- BaSiC3 (P6/mmm, No. 191): ML-r²SCAN plasma energy ħω_p 4.39 eV
- Hf2Cr4Ge5 (Ibam), neutral Cr vacancy, Cr-rich: ML-r²SCAN energy of formation 0.66 eV
- Mg8AlV2Mo6Pd8 (P-4m2, No. 115): ML-GGA-PBEsol electron-phonon resistivity at 300 K 31.8 μΩ·cm
- GaVO4 (C2/m, No. 12): ML-r2SCANh ΔEf -2.33 eV per atom
- CsTiO(NO3)3 (P21, No. 4): ML-r²SCAN ion-clamped dielectric constant 2.61
- amorphous Si0.67Na0.33O1.505: ML-r²SCAN (remark: a learned potential made the glass) εs 5.33
- TiNiRuRh (Pmmm, No. 47): ML-r²SCAN estimated E_gap 0.00 eV
- BeS (F-43m, No. 216), Cu at the S position: ML-HSE (remark: further charges may be stable) (-/0) thermodynamic transition level above the valence band edge 3.16 eV
- ordered BaSe0.8S0.2 (Immm, No. 71), La at the Ba position, growth conditions giving the lowest defect formation energy: ML-r2SCAN+rVV10 with HSE06 band edges (remark: further charges may be stable) E_form (EF at midgap) -0.92 eV
- ScFe2TcPd8Au (P-1): ML-r²SCAN plasma energy ħω_p 3.13 eV
- Ru(10-10)/single-layer ZrNCl junction: ML-r2SCAN+rVV10 with HSE06 band edges (remark: this method failed a lab check) Schottky barrier Φn 0.09 eV
- a-SiO2/a-HfO2 (oxide layer: 50% Ca + 50% Mo): ML-r²SCAN (remark: a learned potential made the glass; this method failed a lab check; the HfO2 is largely crystalline) gate threshold voltage shift -0.518 V
- Zn(10-10)/single-layer MoTe2 junction: ML-r2SCAN+rVV10 unrelaxed W_sep 0.43 J/m2
- NiAl(110)/ilmenite-structured ZnTiO3(0001) interface: ML-r2SCAN+rVV10 (remark: this method failed a lab check) W_sep 1.22 J/m2
- Ag2HgGeTe2S2 (C2, No. 5): ML-HSE06+D3 estimated E_gap 0.95 eV
- Cr2O5 (I41cd, No. 110): ML-r2SCAN+U estimated E_gap 1.51 eV